Estimates, from a fitted model

# ML-estimated band gap [eV]; ML-estimated Debye θ [K]; ML-estimated fusion temperature [kelvins]; ML-estimated average volume per atom [Å³ per atom]
Rb₇CaLu₂Tm₁₅O₃₀ is 5.20 350 2100 15.57
Ba₂TbNdSe₅ is 2.04 210 1800 30.1
NaSmS₁.₈Se₀.₂ is 3.22 290 1700 23.9
Ba₅Al₈Ir₃O₂₃ is 1.98 400 1800 13.69
MoTi(PO4)2 is 1.85 470 1200 12.35
La2VFe13O21 is 1.17 480 1700 11.11
SrTm₂Te₄ is 1.54 180 1700 33.2
Ga₀.₁₆Y₁.₈₄S₃ (space group Pnma) is 2.79 340 1800 22.6